Output of a DFT surrogate for materials that may not exist (not first-principles results).

Calculations on HgO (space group R3m) with ML-r²SCAN yield a static permittivity of 11.
Calculations on AlMgF5 (space group C2/c) with ML-PBE0 yield a static permittivity of 5.5.
With ML-r²SCAN, we obtain for BaHF (space group P4/nmm) a static permittivity of 9.
With ML-r2SCANh, we obtain for SrGe4O9 (space group C2) a static permittivity of 11.
With ML-PBEsol+U, we obtain for Lu8Mn4Ni4S3O21 (space group P21/c) a static permittivity of 18.
Calculations on SrY2O4 (space group R-3m) with ML-r2SCAN and r2SCAN+rVV10 yield a static permittivity of 17.
Calculations on Na5Zn3Sb2O10 (space group P1) with ML-r2SCAN+U yield a static permittivity of 11.
With ML-r2SCAN and r2SCAN+rVV10, we obtain for Mg5Be7As8 (space group P2_1/m) a static permittivity of 21.
Calculations on Mg3CrO6 (space group R-3) with ML-r2SCAN+rVV10 yield a static permittivity of 26.
Calculations on alpha-BeSO4 with ML-r²SCAN yield a static permittivity of 4.2.
Calculations on Sr2NiH4 (space group Pnma) with ML-r²SCAN yield a static permittivity of 14.
Calculations on Sr2Ag2IrO6 (space group C2/m) with ML-r²SCAN yield a static permittivity of 12.
Calculations on Ba3AgSbO6 (space group R-3c) with ML-r²SCAN yield a static permittivity of 15.
Calculations on CuHgMn2O6 (space group C2/m) with ML-r2SCAN+U, with HSE06's ε∞ yield a static permittivity of 10.
Calculations on Ca3Be3Te2O12 (space group Ia-3d) with ML-r2SCAN+U, with HSE06's ε∞ yield a static permittivity of 9.
Calculations on Na2ZnGe (space group F-43m) with ML-r²SCAN yield a static permittivity of 38.
Calculations on Na2CoO2 (space group P21/c) with ML-r²SCAN yield a static permittivity of 8.
Calculations on BaTeS3 (space group Pnma) with ML-r2SCAN and r2SCAN+rVV10 yield a static permittivity of 14.
With ML-r2SCAN+rVV10 and HSE06, we obtain for TeO2F (space group P312) a static permittivity of 16.
Calculations on NaAcCN2Cl2 (space group P4/mmm) with ML-r²SCAN yield a static permittivity of 9.
Calculations on RbWSbO6 (space group Ima2) with ML-r²SCAN yield a static permittivity of 17.
With ML-r2SCAN+U and HSE06, we obtain for CoTcO4Br (space group P-1) a static permittivity of 7.
With ML-r²SCAN, we obtain for TiGe2O6 (space group C2/c) a static permittivity of 12.
With ML-r2SCAN and r2SCAN+rVV10, we obtain for ScPSe3S (space group P2_1) a static permittivity of 10.